# Estimates from a network trained on simulations for possibly hypothetical materials (not calculations)

Crystal	Functional	Remark	Reversible work per unit area to separate the interface into two free surfaces [J m-2]
Sb(0001) bonded to TiSi2(001) (C54 structure)	ML-r2SCAN+rVV10	this method failed a lab check	0.96
CuZn(110) bonded to NbN(110) (rock salt type)	ML-r2SCAN+rVV10	this method failed a lab check	2.73
Ce(001) bonded to TiSi-terminated Ti5Si3(0001) (Mn5Si3 type)	ML-r2SCAN+rVV10	this method failed a lab check	2.93
Ir(111) on In2O3(11−20) (corundum structure)	ML-r2SCAN+rVV10	this method failed a lab check	1.85
Au(111) bonded to AlN(11−20) (wurtzite type)	ML-r2SCAN+rVV10	this method failed a lab check	1.45
Cu(111) bonded to TiO2(100) (rutile structure)	ML-r2SCAN+rVV10	this method failed a lab check	0.72
Sc(0001) bonded to SiO2(001) (α-cristobalite structure)	ML-r2SCAN+rVV10	this method failed a lab check	3.18
Ru(0001) on GaN(11−20) (wurtzite structure)	ML-r2SCAN+rVV10	this method failed a lab check	2.46
TiN(001) bonded to V-terminated VB2(0001) (aluminium diboride type)	ML-r2SCAN+rVV10	this method failed a lab check	3.24
Na(110) bonded to CdF2(110) (fluorite type)	ML-r2SCAN+rVV10	this method failed a lab check	1.64
Ga(010) bonded to Nb-terminated NbB2(0001) (aluminium diboride type)	ML-r2SCAN+rVV10	this method failed a lab check	3.73
Na(110) bonded to Li2SiO3(100) (lithium metasilicate type)	ML-r2SCAN+rVV10	this method failed a lab check	0.26